Machine-learning estimates, not calculations

Crystal & Symmetry & System & Functional & Remark & Result \\
\hline
BN & F-43m & C on B's site next to Ge on B's site & ML-estimated HSE06 hybrid DFT & - & binding energy of the complex (positive means attraction) for (C$_\text{B}$-Ge$_\text{B}$)$^{0}$ from C$_\text{B}^{-}$ + Ge$_\text{B}^{+}$ 1.54 eV \\
zinc blende InP & F-43m & boron-vacancy pair (B$_\text{In}$–v$_\text{P}$) & surrogate HSE06 hybrid DFT & - & binding energy of the complex (positive means attraction) for neutral pair from neutral constituents 0.25 eV \\
wurtzite GaN & P6$_{3}$mc & iron-carbon pair (Fe$_\text{Ga}$–C$_\text{i}$) & estimated HSE06 hybrid DFT & - & binding energy of the complex (positive means attraction) for (Fe$_\text{Ga}$-C$_\text{i}$)$^{0}$ from Fe$_\text{Ga}^{0}$ + C$_\text{i}^{0}$ 0.96 eV \\
B4 OZn & - & carbon-fluorine pair (C$_\text{O}$–F$_\text{i}$) & ML-predicted HSE06 hybrid DFT & - & binding energy of the complex (positive means attraction) for (C$_\text{O}$-F$_\text{i}$)$^{2+}$ from C$_\text{O}^{2+}$ + F$_\text{i}^{0}$ 2.97 eV \\
ferroelectric orthorhombic HfO$_{2}$ & - & hydrogen-manganese pair (H$_\text{i}$–Mn$_\text{i}$) & estimated HSE06 hybrid DFT & - & binding energy of the complex (positive means attraction) for (H$_\text{i}$-Mn$_\text{i}$)$^{-}$ from H$_\text{i}^{-}$ + Mn$_\text{i}^{0}$ 0.41 eV \\
monoclinic Ga$_{2}$O$_{3}$ & C2/m & vacancy-mediated cadmium diffusion on the gallium sublattice, β-phase, net charge -4 & ML-predicted r2SCAN meta-GGA & - & migration barrier 1.97 eV \\
4H-SiC & P63mc & S on C's site next to interstitial Co & ML-predicted HSE06 hybrid DFT & - & binding energy of the complex (positive means attraction) for (S$_\text{C}$-Co$_\text{i}$)$^{+}$ from S$_\text{C}^{+}$ + Co$_\text{i}^{0}$ 0.99 eV \\
tetragonal GeO$_{2}$ & P4$_{2}$/mnm & molybdenum diffusing interstitially, rutile, triply positive & ML-r2SCAN meta-GGA & - & migration barrier 2.14 eV \\
2H-AlN & - & arsenic-rhenium pair (As$_\text{N}$–Re$_\text{Al}$) & estimated HSE06 hybrid DFT & - & binding energy of the complex (positive means attraction) for (As$_\text{N}$-Re$_\text{Al}$)$^{2+}$ from As$_\text{N}^{0}$ + Re$_\text{Al}^{2+}$ 0.85 eV \\
rhombohedral perovskite AlLaO$_{3}$ & - & titanium-tungsten pair (Ti$_\text{La}$–W$_\text{La}$) & surrogate HSE06 hybrid DFT & shallow levels aren't counted & (0/-) defect level below the bottom of the conduction band 0.92 eV \\
rutile O$_{2}$Sn & - & magnesium-sodium pair (Mg$_\text{Sn}$–Na$_\text{i}$) & estimated HSE06 hybrid DFT & - & binding energy of the complex (positive means attraction) for (Mg$_\text{Sn}$-Na$_\text{i}$)$^{0}$ from Mg$_\text{Sn}^{-}$ + Na$_\text{i}^{+}$ 0.9 eV \\
ZrN & Fm-3m & Nb migration by the vacancy mechanism, rock-salt, on Zr's site, paired with a vacancy of Zr & surrogate r2SCAN meta-GGA & - & migration barrier 4.34 eV \\
hexagonal S$_{2}$W & P6$_{3}$/mmc & tantalum diffusing interstitially, bulk 2H, net charge 0 & surrogate r2SCAN meta-GGA & - & migration barrier 1.4 eV \\
c-AsB & - & fluorine-vacancy pair (F$_\text{As}$–v$_\text{As}$) & ML-HSE06 hybrid DFT & - & binding energy of the complex (positive means attraction) for neutral pair from neutral constituents 1.33 eV \\
monoclinic GaInO$_{4}$Zn & P2/m & arsenic-zinc pair (As$_\text{In}$–Zn$_\text{Ga}$), modeled as an ordered alloy & surrogate HSE06 hybrid DFT & shallow levels aren't counted & (+/-) defect level above the top of the valence band 2.8 eV \\
alpha-quartz SiO2 & P3221 & Ge on Si's site next to Na on Si's site & ML-estimated HSE06 hybrid DFT & - & binding energy of the complex (positive means attraction) for Fermi energy at mid-gap 0.23 eV \\